melt-quenched amorphous SiAlLaOx (Si:Al:La = 65:20:15) by ML-r2SCAN+rVV10 (remark: a learned potential made the glass) => Young's modulus 73 GPa
tetragonal Ge16 Na7 O32 in I-42m by ML-r2SCAN => estimated band gap 0.00 eV